Estimates from a network trained on simulations (not first-principles results):

According to ML-r²SCAN+rVV10, amorphous Ga63In21Sn16 oxide (remark: a learned potential made the glass) has a density of 5.9 g/cm³.

According to ML-r²SCAN+rVV10, glassy Zr$_{0.6}$Mg$_{0.21}$Ba$_{0.19}$O$_{1.6}$ (remark: a learned potential made the glass) has a density of 5.0 g/cm³.

At the ML-r²SCAN+rVV10 level, amorphous S42Si31W27 oxide (remark: a learned potential made the glass) shows a density of 3.6 g/cm³.

According to ML-DFT (r2SCAN), melt-quenched amorphous Co$_{0.39}$Fe$_{0.34}$B$_{0.22}$Ta$_{0.05}$ (remark: a learned potential made the glass) has a density of 8.6 g/cm³.

According to ML-DFT (r2SCAN), melt-quenched amorphous Fe$_{0.57}$B$_{0.27}$Ta$_{0.13}$C$_{0.03}$ (remark: a learned potential made the glass) has a density of 9.2 g/cm³.

According to ML-r²SCAN+rVV10, amorphous P52Mo28La20 oxide (remark: a learned potential made the glass) has a density of 4.1 g/cm³.

According to ML-r²SCAN+rVV10, glassy silicon barium oxynitride (Si$_{0.86}$Ba$_{0.14}$O$_{0.475}$N$_{0.923}$) (remark: a learned potential made the glass) has a density of 3.3 g/cm³.

According to ML-r²SCAN+rVV10, glassy La$_{0.48}$Ta$_{0.45}$Hf$_{0.07}$O$_{1.98}$ (remark: a learned potential made the glass) has a density of 7.3 g/cm³.